Formula  Theory  Remark  Result
KₓNa₁₋ₓNbO₃ (x = 0.5)/sodium niobate heterojunction (substrate: SrTiO₃(001))  an ML model of a dielectric-dependent hybrid with spin–orbit coupling  this method failed a lab check  valence band offset of K₀.₅Na₀.₅NbO₃ with respect to NaNbO₃ 0.13 eV
CaxPb1−xSnO3 (x = 0.5)/BiAlxY1−xO3 (x = 0.5) heterojunction, coherently strained to (001)-oriented BaZrO3  an ML model of a dielectric-dependent hybrid with spin–orbit coupling  this method failed a lab check  valence band offset of Ca₀.₅Pb₀.₅SnO₃ with respect to BiAl₀.₅Y₀.₅O₃ -0.01 eV